Surrogate-model predictions

Task: estimate the estimated HSE06 result for the calcium-carbon pair (Ca_Hf–C_i) in monoclinic hafnium(IV) oxide (P2_1/c) (remark: shallow levels aren't counted).
Answer: (+2/−1) CTL above the VBM 3.37 eV

Q: What does ML-HSE06 give for the gallium-beryllium pair (Ga_Si–Be_i) in c-elemental silicon (remark: shallow levels aren't counted)?
A: The (+1/−1) CTL above the VBM is 1.08 eV.

Task: estimate the estimated HSE06 result for the phosphorus-fluorine pair (P_O–F_i) in θ-aluminum(III) oxide (C2/m) (remark: shallow levels aren't counted).
Answer: (+5/+4) CTL above the VBM 0.13 eV